dysprosium zinc phosphide (DyZnP) (P2_1/m) was studied in ML-r2SCAN+rVV10 (remark: 4f levels left out), where its predicted E_gap equals 0.00 eV.
Within ML-r2SCAN+rVV10, a Re(0001)/CeO2(110) (fluorite type) stack (remark: this method failed a lab check) is found to have an interface separation energy of 1.93 J/m2.
Mg on Cs's site in Cs2MgBr4 (I4/mmm) was studied in ML-HSE06 hybrid DFT (remark: further charges may be stable), where its transition level ε(0/+1) measured from the VBM equals 3.89 eV.
Within ML-HSE06 + SOC, the Sn0.09375Ge0.90625/Ge0.625Si0.375 heterojunction, (001) orientation, at the in-plane lattice constant of Si0.75Ge0.25 (remark: this method failed a lab check) is found to have a valence band discontinuity ΔEv (positive if higher in Ge0.90625Sn0.09375) of 0.61 eV.
Within ML-r2SCAN meta-GGA, lanthanum yttrium oxide (La3Y5O12) (P1) is found to have an electron band mass of 0.65 m_0.
Within ML-r2SCAN meta-GGA, HfSiO4 with a Hf3Sr metal gate (remark: a learned potential made the glass; this method failed a lab check) is found to have an effective metal work function of 3.63 eV.
Within ML-r2SCAN meta-GGA, the (10-1) face of strontium gallium oxide (SrGa2O4) (P2_1) is found to have a surface energy σ of 1.16 J/m2.
BePd in contact with InAlP2(001) was studied in ML-r2SCAN meta-GGA, where its interface energy E_int equals 0.78 J/m2.
the Ge0.34375Si0.65625/Ge0.0625Si0.9375 heterojunction, (110) orientation, at the in-plane lattice constant of Si was studied in ML-HSE06 + SOC (remark: this method failed a lab check), where its valence band discontinuity ΔEv (positive if higher in Si0.65625Ge0.34375) equals 0.31 eV.
Within ML-r2SCAN meta-GGA, intermetallic Sr2PdCa6 (P-3m1) is found to have a compression modulus of 17.8 GPa.
tetragonal VNi3(101) deposited on cubic TiN(100) was studied in ML-r2SCAN+rVV10 (remark: this method failed a lab check), where its work of separation per unit area equals 3.28 J/m2.
Within ML-r2SCAN+rVV10 with HSE06 band edges, 1L SnSe in contact with Sn(100) (remark: this method failed a lab check) is found to have an n-type Schottky barrier of 0.72 eV.